Formula; Space group; Functional; Compression modulus [GPa]
Y2Ru3Ga9; Cmcm, orthorhombic; ML-r2SCAN; 131